Estimates, from a fitted model

# ML-estimated enthalpy of formation [eV/atom]; ML-estimated highest optical mode frequency [cm-1]; ML-estimated melting temperature T_m [K]; ML-estimated Young modulus [gigapascals]; ML-estimated Debye temperature [K]
ErBrO -3.28 522 1700 67 230
P63/mmc TiEu2 0.00 157 1000 30.4 150
Ni2Zr3H8 -0.50 1380 1300 163 520
Tl2BaSe4 -0.83 220 900 31.6 140
HoNaCl4 -2.43 269 880 24.5 190
SCl4 -0.30 533 250 10.9 150
Ba2PO3N -2.69 1141 1700 76 300
LaCs2KCl6 -2.47 260 1100 20.6 160